Rough figures, taken from calculations and perturbed at random

approximate HSE06 run on tetragonal SrTiO3, Nb on Ti's site next to interstitial H (remark: sensitive to the host's soft mode; the perfect host can distort, which the reference lacks) finished: binding energy (positive if they attract) (between neutral defects) = -0.29 eV
approximate HSE06 run on litharge-type SnO, Ga_Sn-V_O pair finished: binding energy (positive if they attract) (Ga_Sn(-1) + v_O(+2) → Ga_Sn–v_O(+1)) = 0.83 eV
approximate HSE06 run on bixbyite In2O3, Zn at a site normally held by In paired with a single Mg atom replacing In at nearest-neighbour distance finished: binding energy (positive if they attract) (Mg_In(-1) + Zn_In(-1) → Mg_In–Zn_In(-2)) = -0.09 eV
approximate HSE06 run on polar orthorhombic HfO2, N substituting for O as a nearest neighbour of the Al_Hf substitutional defect finished: binding energy of the -1 complex = 0.3 eV
approximate HSE06 run on wurtzite GaN, one Mg atom in place of a host Ga atom and one In atom in place of a host Ga atom side by side (remark: a level of In_Ga–Mg_Ga(0) may be missing) finished: binding energy (positive if they attract) (In_Ga(0) + Mg_Ga(0) → In_Ga–Mg_Ga(0)) = 0.41 eV
approximate HSE06 run on diamond cubic Si in Fd-3m, single N interstitial directly beside the Bi-on-Si substitution finished: stabilization energy of the pair in Bi_Si(+1) + N_i(+1) → Bi_Si–N_i(+2) = 0.54 eV
approximate HSE06 run on α-Al2O3, Zr-on-Al substitution as a nearest neighbour of Mg at a site normally held by Al finished: binding energy (positive if they attract) (Fermi level at mid-gap) = 0.68 eV
approximate HSE06 run on cubic BN, vacancy on the N site beside a C atom occupying a N site (remark: C_N–v_N can rearrange into a lower defect; v_N can rearrange into a lower defect) finished: reaction energy gain for C_N(-1) + v_N(+1) → C_N–v_N(0) = 0.98 eV